ML estimates (not calculations)

ML-r²SCAN predicts that Ba$_2$Ra$_5$Sr$_3$Cu$_{10}$O$_{20}$ (Amm2) has a formation energy of -1.84 eV per atom.